Ru8Ge in No. 139; ML-r2SCAN; net magnetic moment: 0.000 μB/atom